Wherever a method is named below, the value is a machine-learned estimate of what it would give, not a calculation or measurement. Some random noise has been added.

For a system consisting of Ir (111) on In₂O₃ (0001) (corundum structure) with 5.1 O atoms per square nanometre where the two meet (remark: not checked against measurements), the ML-predicted DFT-r2SCAN relaxed interfacial work of separation is about 0.4 J/m^2.
Checked the ML-predicted DFT-r2SCAN relaxed work of separation (impurity left on the energetically preferred surface) for the AgMg (110)/CoSi₂ (111) (fluorite type) stack with P at 6.6 atoms per nm² between the layers (remark: not checked against measurements) and got 1.34 J/m^2.
Note that the ML-predicted DFT-HSE06 association energy for neutral defects (energy cost of separating the pair) for Co_{Ti}-Y_{Ti} in antiferrodistortive SrTiO3 is 0.7 eV.
The ML-predicted DFT-r2SCAN result for the work of separation (relaxed separated slabs minus the joined interface, per unit area, with the impurity on its preferred side) of an interface holding Mn impurities at 7.6e14 cm⁻² between Ni (111) and BaF₂ (111) (fluorite type) (remark: not checked against measurements) is 0.9 J/m^2.
For a system consisting of a vacancy of Se next to F on Se's site in zinc-blende ZnSe (F-43m), the ML-predicted DFT-HSE06 binding energy (energy cost of separating the pair) for neutral pair from neutral constituents is about 1.0 eV.
Q: What is the ML-predicted r²SCAN+rVV10 work of separation after relaxation for a film of Au (001) on NiSi (011) (MnP type) with a sheet density of 8.1e14 Cl atoms per cm² at the interface (remark: this method has passed no lab check, and failed one on pairs that react)? A: 0.3 J/m^2.
Method: ML-predicted DFT-HSE06; property: pair binding energy for neutral pair from neutral constituents (positive = bound); structure: Li on Ca's site next to N on F's site in CaF2 (Fm-3m); value: 1.6 eV.
Turning to the Al (111)/AlF₃ (01-12) (rhombohedral trifluoride type) stack with 6.2 atoms of F per square nanometre between the layers (remark: this method failed a lab check: a work of adhesion's change between two substrates), the ML-predicted r²SCAN+rVV10 interfacial work of separation amounts to 1.3 J/m^2.
For substitutional Sr adjacent to Pd at an interstitial site in cubic diamond (carbon), the pair binding energy (positive if bound) for neutral defects expected from ML-predicted DFT-HSE06 is about 6.2 eV.
Within the ML-predicted DFT-HSE06 approximation, the Eb for neutral pair from neutral constituents (isolated defects minus complex) for the P_Si–Na_Si pair in 3C-SiC (F-43m, cubic) takes the value 2.4 eV.
With exchange and correlation described by ML-predicted DFT-HSE06, the total binding energy (fully separated minus clustered, neutral charge states throughout) for the InBeV cluster in diamond-cubic Ge (Fd-3m) is 2.0 eV.
We consider the dopant-decorated vacancy Sb2SnV in Ge (germanium), for which the ML-predicted DFT-HSE06 total binding energy (neutral cluster relative to all its separate neutral parts, positive if bound) is 3.5 eV.
Modelling Al-terminated V₂AlC (0001) (211 MAX type) covered first with a sheet density of 1.2e15 Al atoms per cm² and then with Cu (001) (remark: this method has passed no lab check, and failed one on pairs that react) with ML-predicted r²SCAN+rVV10, one finds that the work of separation is 2.7 J/m^2.
Turning to the Al₃Sc (111)/HfSi (210) (FeB type) stack with F at 0.12 monolayer coverage between the layers (remark: this method has passed no lab check, and failed one on pairs that react), the ML-predicted r²SCAN+rVV10 work of adhesion (energy per area to part the interface into relaxed surfaces, leaving the impurity where the energy is lower) amounts to 2.16 J/m^2.
In ML-predicted DFT-r2SCAN, the interfacial segregation energy associated with As at a site normally held by Si at the plane of contact between BaGe₆ and Si (001) (remark: an idealized interface) is -1.45 eV.
Estimated work of separation for the NiAl (110)/VB (101) (CrB type) interface after the addition of B at 0.08 monolayer coverage (remark: this method has passed no lab check, and failed one on pairs that react) (ML-predicted r²SCAN+rVV10): 3.76 J/m^2.
